Compound & Space group & Case & Method & Result \\
\hline
barium manganite (BaMnO3) & No. 148 & at a temperature of 300 K & ML-r2SCAN+U & phonon thermal conductivity of the isotopically pure crystal 5.1 W/m-K \\
AcTeCl & No. 62 & - & ML-r2SCAN+rVV10 & bulk modulus B 55 GPa \\